* amorphous SiO₂/HfO₂ interface with 3.6×10¹⁴ cations per cm² (50% Sc, 50% Ca) added as an oxide layer: ML-DFT-r2SCAN (remark: a learned potential made the glass; this method failed a lab check; the HfO2 is largely crystalline) threshold shift -0.523 V
* MoRe2C (P-3m1), (11-20) surface: an ML model of the study of adsorption in HSE06+D4 (starting from r2SCAN's structures) adsorption energy of N by HSE06+D4 -1.98 eV
* monolayer BiOCl on Pd(100): ML-r2SCAN+rVV10 unrelaxed work of separation 0.77 J/m²
* MgGeSe₂ (No. 160): ML-DFT-r2SCAN shear modulus 19.3 GPa